Machine-learning estimates, not calculations

When the chlorine–fluorine complex (Cl_C–F_C) in 4H-silicon carbide [P63mc] is calculated with estimated DFT-HSE06 (remark: shallow levels aren't counted), the transition level above valence band (+1/0) is 2.46 eV.

When the cadmium–tungsten complex (Cd_In–W_In) in indium(III) phosphide is calculated with ML-predicted DFT-HSE06, the binding energy (positive if they attract) (Cd_In(-1) + W_In(+3) → Cd_In–W_In(+2)) is 0.83 eV.

We ran estimated DFT-HSE06 on chromium interstitial migration in tungsten diselenide [P63/mmc] (bulk 2H, q = 0) and found that its migration barrier is 1.11 eV.

When the carbon–fluorine complex (C_i–F_i) in gallium(III) nitride is calculated with ML-predicted DFT-HSE06, the binding energy (positive if they attract) (between neutral defects) is 2.79 eV.

When the silver–sodium complex (Ag_Hf–Na_i) in hafnia [Pca21] is calculated with estimated DFT-HSE06 (remark: shallow levels aren't counted), the transition level above valence band (-2/-4) is 6.03 eV.

We ran ML-DFT-HSE06 on the aluminum–boron complex (Al_Ga–B_Ga) in gallium(III) arsenide and found that its binding energy (positive if they attract) (Al_Ga(0) + B_Ga(0) → Al_Ga–B_Ga(0)) is -0.02 eV.

We ran ML-DFT-HSE06 on the silicon–vacancy complex (Si_O–V_Si) in quartz (silicon dioxide) [P3221] (remark: shallow levels aren't counted) and found that its transition level above valence band (+3/+2) is 1.77 eV.

When C migration by the vacancy mechanism in Si [Fd-3m] (diamond-cubic, on Si's site, paired with a vacancy of Si, charge -2) is calculated with ML-DFT-r2SCAN, the migration barrier is 2.52 eV.

We ran surrogate DFT-HSE06 on B on Ge's site next to K on Si's site in zinc-blende SiGe [F-43m] (an ordered alloy) and found that its binding energy (positive if they attract) (Fermi level at the conduction band's bottom) is 0.05 eV.

When titanium interstitial migration in cadmium telluride (q = +4) is calculated with surrogate DFT-r2SCAN, the migration barrier is 1.36 eV.

We ran ML-predicted DFT-HSE06 on the hafnium–copper complex (Hf_Zr–Cu_i) in baddeleyite (zirconium dioxide) and found that its binding energy (positive if they attract) (Hf_Zr(0) + Cu_i(+1) → Hf_Zr–Cu_i(+1)) is 0.02 eV.

When the gallium–yttrium complex (Ga_Zn–Y_Zn) in zinc(II) selenide is calculated with estimated DFT-HSE06, the binding energy (positive if they attract) (Fermi level at the conduction band's bottom) is 0.49 eV.

We ran estimated DFT-r2SCAN on cadmium interstitial migration in aluminum arsenide (q = +2) and found that its migration barrier is 0.65 eV.

We ran surrogate DFT-HSE06 on P on O's site next to interstitial Co in θ-Al2O3 [C2/m] (remark: shallow levels aren't counted) and found that its transition level above valence band (+4/+3) is 0.68 eV.

We ran surrogate DFT-HSE06 on the indium–scandium complex (In_Ti–Sc_Ti) in antiferrodistortive STO and found that its binding energy (positive if they attract) (Fermi level at the host's own trapped hole's level) is 0 eV.

When Sr on Hf's site next to Ti on Hf's site in HfSiO4 [I41/amd] is calculated with ML-estimated DFT-HSE06, the binding energy (positive if they attract) (Sr_Hf(-2) + Ti_Hf(-2) → Sr_Hf–Ti_Hf(-4)) is -1.2 eV.

When O on Ge's site next to a vacancy of O in alpha-quartz GeO2 [P3121] is calculated with estimated DFT-HSE06, the binding energy (positive if they attract) (between neutral defects) is 2.34 eV.

When P on O's site next to Y on Zn's site in wurtzite ZnO [P63mc] is calculated with ML-predicted DFT-HSE06, the binding energy (positive if they attract) (P_O(+1) + Y_Zn(+1) → P_O–Y_Zn(+2)) is -0.39 eV.

When hafnium interstitial migration in scandia [Ia-3] (bixbyite, q = 0) is calculated with ML-predicted DFT-HSE06, the migration barrier is 2 eV.

We ran ML-DFT-HSE06 on As on S's site next to interstitial O in 2H-MoS2 [P63/mmc] (remark: shallow levels aren't counted) and found that its transition level above valence band (0/-1) is 0.5 eV.

We ran surrogate DFT-HSE06 on the platinum–copper complex (Pt_Ge–Cu_i) in germanium and found that its binding energy (positive if they attract) (Pt_Ge(-1) + Cu_i(+1) → Pt_Ge–Cu_i(0)) is 0.63 eV.

When the indium–lithium complex (In_Ti–Li_i) in rutile titania [P42/mnm] is calculated with ML-predicted DFT-HSE06, the binding energy (positive if they attract) (Fermi level at mid-gap) is 0.05 eV.

When tantalum interstitial migration in zirconium orthosilicate [I41/amd] (zircon-type, q = +2) is calculated with ML-DFT-r2SCAN, the migration barrier is 0.5 eV.

We ran surrogate DFT-HSE06 on the tin–titanium complex (Sn_Al–Ti_Al) in aluminum nitride and found that its binding energy (positive if they attract) (Sn_Al(0) + Ti_Al(0) → Sn_Al–Ti_Al(0)) is 0.66 eV.

When C on La's site next to interstitial Be in hexagonal La2O3 [P-3m1] is calculated with ML-DFT-HSE06, the binding energy (positive if they attract) (between neutral defects) is 2.4 eV.

We ran ML-DFT-r2SCAN on indium interstitial migration in LAO [R-3c] (rhombohedral, q = +3) and found that its migration barrier is 1.37 eV.

When the arsenic–zirconium complex (As_O–Zr_Ga) in monoclinic gallium(III) oxide is calculated with ML-DFT-HSE06, the binding energy (positive if they attract) (As_O(-1) + Zr_Ga(+1) → As_O–Zr_Ga(0)) is 0.24 eV.

We ran ML-estimated DFT-HSE06 on the fluorine–fluorine complex (F_N–F_N) in zinc-blende boron nitride (remark: shallow levels aren't counted) and found that its transition level above valence band (+2/+1) is 3.23 eV.

We ran ML-DFT-HSE06 on the tantalum–vacancy complex (Ta_Si–V_Si) in sinoite (disilicon dinitride oxide) (remark: shallow levels aren't counted) and found that its transition level above valence band (-3/-4) is 6.34 eV.

We ran ML-DFT-HSE06 on the indium–phosphorus complex (In_Hf–P_O) in ordered Hf0.5Zr0.5O2 [Pc] (ordered alloy) (remark: shallow levels aren't counted) and found that its transition level above valence band (+4/+2) is 2.29 eV.

When the tantalum–beryllium complex (Ta_Be–Be_i) in wurtzite beryllia [P63mc] is calculated with ML-predicted DFT-HSE06, the binding energy (positive if they attract) (Ta_Be(+1) + Be_i(0) → Ta_Be–Be_i(+1)) is 2.38 eV.

When the phosphorus–iron complex (P_C–Fe_i) in cubic diamond (carbon) is calculated with surrogate DFT-HSE06 (remark: shallow levels aren't counted), the transition level above valence band (0/-1) is 4.21 eV.